Estimated by a model fitted to DFT

compound & space group & system & method & migration barrier [eV] \\
\hline
GeO2 & P3121 & Co migration by the interstitial mechanism, α-quartz, charge +3 & ML-estimated HSE06 & 0.44 \\
zinc-blende InP & - & tungsten hopping between interstitial positions, net charge 0 & ML-r2SCAN & 1.11 \\
cuprite Cu$_{2}$O & - & carbon hopping between interstitial positions, net charge +4 & ML-predicted r2SCAN & 1.32 \\
rutile O$_{2}$Ti & - & bromine hopping between interstitial positions, triply positive & ML-estimated r2SCAN & 1.26 \\
HfSiO4 & I41/amd & Co migration by the interstitial mechanism, zircon-type, charge +3 & ML-predicted r2SCAN & 1.1 \\
bcc Ta & - & diffusion of tantalum-site hydrogen via tantalum vacancies & surrogate r2SCAN & 0.81 \\
rhombohedral LiO$_{3}$Ta & - & diffusion of oxygen-site nitrogen via oxygen vacancies, singly negative & estimated r2SCAN & 3.33 \\
4H-CSi & - & diffusion of carbon-site hafnium via carbon vacancies, singly positive & surrogate HSE06 & 4.62 \\
rock-salt MgO & - & antimony hopping between interstitial positions, singly positive & surrogate r2SCAN & 0.81 \\
LaAlO3 & R-3c & Hf migration by the interstitial mechanism, rhombohedral, charge +2 & ML-HSE06 & 1.63 \\
ZrO2 & P42/nmc & Ni migration by the interstitial mechanism, tetragonal, charge 0 & estimated r2SCAN & 1.31 \\
bixbyite In$_{2}$O$_{3}$ & - & diffusion of oxygen-site nitrogen via oxygen vacancies, singly negative & ML-estimated r2SCAN & 2.38 \\
AlN & P63mc & S migration by the vacancy mechanism, wurtzite, on N's site, paired with a vacancy of N, charge -2 & estimated HSE06 & 4.98 \\
bixbyite O$_{3}$Sc$_{2}$ & - & diffusion of scandium-site beryllium via scandium vacancies, net charge -4 & ML-predicted r2SCAN & 1.96 \\
diamond-cubic Ge & - & diffusion of germanium-site cobalt via germanium vacancies, doubly positive & surrogate HSE06 & 1.01 \\
HfO2 & Pca21 & N migration by the vacancy mechanism, polar orthorhombic, on O's site, paired with a vacancy of O, charge -1 & surrogate HSE06 & 3.04 \\